trigonal ordered Ba₀.₅Ca₀.₅ZnGa (P3̄m1, No. 164) was studied in ML-r2SCAN, where its volume per atom equals 24.1 Å3/atom. triclinic Bi1 Mo1 S6 Zn2 (P1, No. 1) was studied in ML-r2SCAN, where its volume per atom equals 22.4 Å3/atom. triclinic Ag1 Bi1 S1 Se1 (P1̄, No. 2) was studied in ML-r2SCAN, where its volume per atom equals 24.9 Å3/atom. PuWI4Br2O14 (Cc) was studied in ML-r2SCAN+U+rVV10, where its volume per atom equals 16.3 Å3/atom. Within ML-r2SCAN, orthorhombic Ca1 V1 Zn2 (Pmn2₁, No. 31) is found to have a volume per atom of 19.7 Å3/atom. Within ML-r2SCAN+rVV10, Ge4SnTe6 (Cc) is found to have a volume per atom of 31.8 Å3/atom. Within ML-r2SCAN, monoclinic H3 In4 N3 (C2/m, No. 12) is found to have a volume per atom of 14.3 Å3/atom. Within ML-r2SCAN+U, NaMnHf2F11 (P-1) is found to have a volume per atom of 14.6 Å3/atom. Within ML-r2SCAN, tetragonal F4 H1 Hg1 (I4/mcm, No. 140) is found to have a volume per atom of 12.7 Å3/atom. Within ML-r2SCAN, tetragonal Ho4 O7 Te2 U1 (I4/mmm, No. 139) is found to have a volume per atom of 16.6 Å3/atom. rhombohedral ordered Ba₀.₈Ca₀.₂ZrO₃ (R3̄m, No. 166) was studied in ML-r2SCAN, where its volume per atom equals 14.6 Å3/atom. cubic Cu4 Sr1 Tl1 (F4̄3m, No. 216) was studied in ML-PBEsol, where its volume per atom equals 16.5 Å3/atom.